A fitted model's guesses for known or invented materials:

We ran ML-r2SCAN+rVV10 with HSE06 band edges on ML WSi2N4 supported on HfSiS (remark: this method failed a lab check) and found that its n-SBH is 1.8 eV.
We ran ML-r2SCAN+rVV10 with HSE06 band edges on ML Sb2Te3 supported on Cd (0001) (remark: this method failed a lab check) and found that its n-SBH is -0.3 eV.